Tl₈SeSBr₄ (I4̄, #82), (110)-oriented surface, from the bulk band edges / ML-DFT-HSE06 / ionization potential (IP) 5.0 eV
Hf₇Ti₇B₃N₁₁ (P3₂21, #154) / ML-DFT-r2SCAN (remark: without LO-TO splitting) / top zone-centre optical mode 733 cm⁻¹
amorphous Ge34Sb15Te51 / an ML model of a learned potential / density 5.7 g/cm3
silicon boron aluminum lanthanum oxynitride glass (B/(Si+B+Al+La) = 0.24, Al/(Si+B+Al+La) = 0.18, La/(Si+B+Al+La) = 0.17, N/(N+O) = 0.47) / ML-r2SCAN+rVV10 (remark: a learned potential made the glass) / density 3.5 g/cm3
Ac₈Al₆CrInO₂₄ (P6̄2m, #189) / ML-DFT-r2SCAN / mh* 14 mₑ
MgInTi(NO4)3 (R3c) / ML-r2SCAN+U and HSE06 / clamped-ion dielectric permittivity ε(∞) 2.8
Na₃Ca₂RuO₆ (Cm, #8) / ML-DFT-r2SCAN / me* 13 mₑ
Mg₂Ag₆Ga (P4₂/mnm, #136) / ML-r2SCAN+rVV10 / ΔEf -0.1 eV/atom
trigonal SiO₂(011̄1) with a Cu₃TaS₄(100) overlayer / ML-r2SCAN+rVV10 with HSE06 band edges / valence-band offset (Cu₃TaS₄ minus SiO₂) 3.7 eV
SrIrRhSi₂ (Pc, #7) / ML-r2SCAN, quasi-harmonic to first order / mean linear thermal expansion coefficient at 300 K from r2SCAN 8 10⁻⁶/K
Ge₀.₅Sb₀.₁₄P₀.₁₁Te₀.₂₅ glass / ML-r2SCAN+rVV10 (remark: a learned potential made the glass) / Young's modulus of elasticity 42 GPa
GeCoZn₂ (P4/mmm, #123), (103)-oriented surface / ML-DFT-r2SCAN / surface formation energy 0.9 J/m2
Nb₁₂Ga₃Ir₅O₃₉ (P2₁/m, #11) / ML-r2SCANh / clamped-ion dielectric permittivity ε(∞) 7.0
Sr3Ga2P4 (C2/c), Sc on Ga's site, in the growth that favours it most / ML-r2SCAN with HSE06 band edges (remark: further charges may be stable) / energy of defect formation with the Fermi level at the gap centre 0.8 eV
Ti₂Ta₂O₉ gate dielectric on monolayer MoS₂ / ML-r2SCAN with hybrid band edges (remark: a learned potential made the glass; this method failed a lab check) / conduction-edge offset (Ti₂Ta₂O₉ minus MoS₂) 0.8 eV
HfGeO₄ (I4₁md, #109), Ge_Hf + Hf_Ge antisite pair, charge: 0 / ML-DFT-r2SCAN / site-exchange energy for two neighboring atoms 0.0 eV